Estimates, from a fitted model

# ML-estimated characteristic Debye temperature [K]; ML-estimated total thermal conductivity [W/m·K]
Cr0.75Ru0.25 490 12.5
Pd<sub>5</sub>CoGa<sub>2</sub> 300 32.7
YbAl5Ni 440 39.9
BeCu<sub>2</sub>Cl<sub>6</sub> 190 1.63
Mn<sub>2</sub>O 440 9.9
TcCsO<sub>4</sub> 170 1.55
MoC 760 130
NiGa<sub>4</sub>Y 330 28.2